Machine-learning estimates, not calculations

We ran estimated r²SCAN+rVV10 on CuS2 (110) on a cubic SrZrO3 (110) substrate (remark: this method failed a lab check: work of separation) and found that its work of separation W_sep is 1.33 J m-2.
When InGaP2 (100) [zincblende (110)] on a Li2S (110) substrate is calculated with estimated r²SCAN+rVV10, the work of separation W_sep is 1.22 J m-2.
When LaZn (100) on a Cr3C (011) substrate is calculated with estimated r²SCAN+rVV10, the work of separation W_sep is 3.42 J m-2.
When R-3m YOF(0001) on P3121 Se(10-10) is calculated with estimated r²SCAN+rVV10, the work of separation W_sep is 0.25 J m-2.
When V2AlC (0001) on a Ti3Al (0001) substrate is calculated with estimated r²SCAN+rVV10, the work of separation W_sep is 5.29 J m-2.
We ran estimated r²SCAN+rVV10 on TaB2 (0001) on a Ge2ON2 (010) substrate (remark: this method failed a lab check: work of separation) and found that its work of separation W_sep is 3.84 J m-2.
When F-43m AlP(111)A on P-3m1 ZrS2(0001) is calculated with estimated r²SCAN+rVV10, the work of separation W_sep is 0.77 J m-2.
When CrB (010) on a MoP (10-10) substrate is calculated with estimated r²SCAN+rVV10, the work of separation W_sep is 4.29 J m-2.